Estimates, from a fitted model

compound | ML-estimated band gap E_g [electron volts]
Cs$_{0.2}$K$_{0.8}$EuPSe$_{4}$: 2.0
Fe$_{5}$Yb$_{3}$O$_{12}$: 2.2
Ga$_{2}$Na$_{2}$GeSe$_{6}$: 2.6
BiBeK: 0.54
SnZr0.76Ti0.24Se3: 0.8
Ag$_{2}$GeS$_{2.97}$Se$_{0.03}$: 2.0
RbYO2: 5.6
Li2NRb: 1.6
AlH$_{0.75}$Ag$_{0.25}$O$_{2}$: 4.8
Gd$_{0.02}$Si$_{0.98}$O$_{2}$: 7.0
Al$_{0.15}$P$_{1.85}$O$_{3}$: 5.3
NdTb$_{2}$Cs$_{3}$Si$_{3}$S$_{12}$: 3.5
Cu1.89Ag0.11ZnSnS4: 1.5
Sc$_{2}$Ge$_{3}$Se$_{2}$O$_{13}$: 5.2
Gd$_{4}$Hf$_{2.7}$O$_{12}$Zr$_{0.3}$: 5.4
Cu$_{3}$NbS$_{3.63}$Se$_{0.37}$: 2.5
Co0.25Cu0.75TiO3: 1.9
Cs2PdO2: 1.8
Cs2ZrBr2Cl4: 4.0
Al$_{0.87}$Mn$_{0.13}$N: 5.0
Cr$_{0.2}$SnSb$_{1.8}$O$_{3}$F$_{2}$: 2.6
Hf$_{0.11}$Ti$_{0.89}$Se$_{2}$ [#164]: 0.08
ZnCaAs$_{2}$O$_{7}$: 4.7
Hg$_{0.95}$Cd$_{0.05}$Ag$_{4}$Ge$_{2}$S$_{7}$ [#9]: 1.7
In$_{0.999}$Se$_{0.999}$Tl$_{0.002}$: 1.3
ZrSe1.8S0.2: 1.1
Ti$_{0.973}$V$_{0.027}$S$_{2}$: 0.73
PbFe$_{2}$Cl$_{8}$: 2.4
Ce0.97Gd0.03O2: 3.2
Mo$_{2}$In$_{9}$Ag$_{3}$S$_{19}$: 1.4
RuGe$_{2}$: 0.36
Be$_{2}$Zr$_{2}$PSN$_{5}$: 2.9